Estimates from a network trained on simulations for known or invented materials (not calculations).

When La$_{3}$Ga$_{2}$Si$_{3}$ [No. 63] is calculated with ML-DFT-r2SCAN, the unscreened Drude plasma energy is 2.6 eV.
When MnRhTe [F-43m] is calculated with ML-DFT-r2SCAN, the unscreened Drude plasma energy is 4.4 eV.
We ran ML-DFT-r2SCAN on Al$_{3}$Zn$_{7}$Pd$_{15}$Au [No. 146] and found that its unscreened Drude plasma energy is 4.6 eV.
When NbMnS [P-62m] is calculated with ML-DFT-r2SCAN, the unscreened Drude plasma energy is 2.3 eV.
When Mg$_{3}$Ir$_{2}$Al [No. 227] is calculated with ML-DFT-r2SCAN, the unscreened Drude plasma energy is 3.0 eV.
When VMn2B4 [Immm] is calculated with ML-DFT-r2SCAN, the unscreened Drude plasma energy is 4.1 eV.
We ran ML-DFT-r2SCAN on Mg$_{2}$RhAu$_{3}$ [No. 6] and found that its unscreened Drude plasma energy is 5.2 eV.
When Ta$_{8}$SiW$_{2}$ [No. 12] is calculated with ML-DFT-r2SCAN, the unscreened Drude plasma energy is 3.6 eV.
We ran ML-DFT-r2SCAN on SiIr$_{6}$Ge$_{6}$ [No. 191] and found that its unscreened Drude plasma energy is 5.1 eV.
When Ir$_{2}$MnAl [No. 123] is calculated with ML-DFT-r2SCAN, the unscreened Drude plasma energy is 4.4 eV.
When Ca2Ir2InGa3 [Cm] is calculated with ML-DFT-r2SCAN, the unscreened Drude plasma energy is 4.5 eV.
When LaSi5 [Cmmm] is calculated with ML-DFT-r2SCAN, the unscreened Drude plasma energy is 5.2 eV.
We ran ML-DFT-r2SCAN on La2Pd2Li15 [R-3m] and found that its unscreened Drude plasma energy is 2.7 eV.
We ran ML-DFT-r2SCAN on Ti$_{2}$RhPt$_{9}$ [No. 123] and found that its unscreened Drude plasma energy is 3.7 eV.
We ran ML-DFT-r2SCAN on PtZr4S8 [F-43m] and found that its unscreened Drude plasma energy is 1.1 eV.
We ran ML-DFT-r2SCAN on Ti3Mg2Ru [P4/mmm] and found that its unscreened Drude plasma energy is 2.1 eV.
We ran ML-DFT-r2SCAN on HfRuB$_{2}$ [No. 62] and found that its unscreened Drude plasma energy is 2.5 eV.
We ran ML-DFT-r2SCAN on Cr$_{2}$Rh$_{9}$In [No. 123] and found that its unscreened Drude plasma energy is 4.7 eV.
When ZnYNiRh [No. 47] is calculated with ML-DFT-r2SCAN, the unscreened Drude plasma energy is 3.5 eV.
When Cs$_{4}$Rb$_{2}$Zn$_{2}$InSiN$_{2}$ [No. 57] is calculated with ML-DFT-r2SCAN, the unscreened Drude plasma energy is 1.6 eV.
We ran ML-DFT-r2SCAN on ZrAlRu$_{6}$ [No. 187] and found that its unscreened Drude plasma energy is 4.2 eV.
We ran ML-DFT-r2SCAN on SrCaGa8Au8 [P42/nmc] and found that its unscreened Drude plasma energy is 5.0 eV.
We ran ML-DFT-r2SCAN on IrSi [Cmcm] and found that its unscreened Drude plasma energy is 4.5 eV.
When Fe$_{3}$RhPt$_{12}$ [No. 44] is calculated with ML-DFT-r2SCAN, the unscreened Drude plasma energy is 4.3 eV.